ML-r2SCAN+rVV10 gives a-SiO2-ZrO2-La2O3 (42.9 mol% ZrO2 and 13 mol% La2O3, balance SiO2) (remark: a learned potential made the glass) a dens. of 4.6 g/cm³.

ML-r2SCAN+rVV10 predicts that the GaInSe4Zn (102) surface (space group I-4) has an IP of 5.9 eV.

ML-r2SCAN+rVV10 gives the (01-1) surface of (BF3)(PF3) (space group P1) (from the bulk band edges) an IP of 8.4 eV.

ML-HSE06 + SOC gives InP/ZnSe on In0.75Al0.25As(001) (remark: this method failed a lab check) a conduction-band offset (ZnSe minus InP) of 0.3 eV.

ML-r2SCAN+D3 predicts that amorphous Sb26Si23Ge13Te38 (remark: a learned potential made the glass) has a formation energy of 0.1 eV atom⁻¹.

ML-r2SCAN meta-GGA gives Ag21Cu3Se8Sn16Y16 (space group P3m1) an E_form of -0.8 eV atom⁻¹.

ML-r2SCAN meta-GGA gives the Ga2LaSi3 (010) surface (space group C2/m) an E_vac − EF of 4.0 eV.

ML-r2SCAN with HSE06 band edges gives TaB2 on AlGaN2(0001) (remark: this method failed a lab check) an n-type SBH of 2.5 eV.

ML-r2SCAN meta-GGA predicts that a-C69B22P9 (remark: a learned potential made the glass) has a dens. of 4.4 g/cm³.

ML-r2SCAN+rVV10 predicts that TeO2 (110)/Ru (0001), fit 4 (remark: this method failed a lab check) has an ideal work of separation of 1.7 J/m^2.

ML-r2SCAN with hybrid band edges predicts that an InGaSb2 channel with a Ge0.7Si0.3O2 dielectric (remark: a learned potential made the glass; this method failed a lab check) has a conduction-band offset (Ge0.7Si0.3O2 minus InGaSb2) of 2.4 eV.

ML-r2SCAN+rVV10 gives Y2SiS5 (space group P21/c) a directionally averaged lattice thermal conductivity κl at 300 K for a monoisotopic composition (Peierls–Boltzmann equation, r2SCAN) of 1.6 W/mK.